Estimated by a model fitted to DFT

With ML-predicted r2SCAN+rVV10, we obtain for Cd (0001) [P63/mmc] grown on 6H SiC (0001)B (remark: this method failed a lab check: work of separation) an ideal work of separation of 2.15 J/m2.
With ML-predicted r2SCAN+rVV10, we obtain for TiSi2 (111) [Fddd] grown on CdAs2 (100) [I4122] (remark: this method failed a lab check: work of separation) an ideal work of separation of 0.95 J/m2.
With ML-predicted r2SCAN+rVV10, we obtain for Cmcm V2B3(010) on Fm-3m Al(110) an ideal work of separation of 3.86 J/m2.
With ML-predicted r2SCAN+rVV10, we obtain for P6/mmm LaGa2(0001) on Fm-3m AcH2(111) an ideal work of separation of 2.15 J/m2.
With ML-predicted r2SCAN+rVV10, we obtain for Pnma PbBr2(001) on Fm-3m PbF2(111) an ideal work of separation of 0.36 J/m2.
Calculations on the TiN (110)/Pb (001) interface with ML-predicted r2SCAN+rVV10 (remark: this method has passed no lab check, and failed one on pairs that react) yield an ideal work of separation of 1.32 J/m2.
Calculations on Sc3InN (110) [Pm-3m] grown on LaMg3 (111) [Fm-3m] with ML-predicted r2SCAN+rVV10 yield an ideal work of separation of 2.1 J/m2.
With ML-predicted r2SCAN+rVV10, we obtain for Sm2O2Te (103) [I4/mmm] grown on CuGaO2 (01-12) [R-3m] an ideal work of separation of 1.02 J/m2.
Calculations on P-4m2 InGaP2(112) [zincblende (110)] on Pbam Bi2Al4O9(100) with ML-predicted r2SCAN+rVV10 yield an ideal work of separation of 0.84 J/m2.
With ML-predicted r2SCAN+rVV10, we obtain for DyH2 (110) [Fm-3m] grown on WC (10-10) [P-6m2] an ideal work of separation of 2.58 J/m2.
Calculations on R-3c Ti2O3(0001) on I4/mmm WSi2(101) with ML-predicted r2SCAN+rVV10 yield an ideal work of separation of 2.3 J/m2.
Calculations on Na (110) [Im-3m] grown on KAs (001) [P212121] with ML-predicted r2SCAN+rVV10 (remark: this method failed a lab check: work of separation) yield an ideal work of separation of 0.27 J/m2.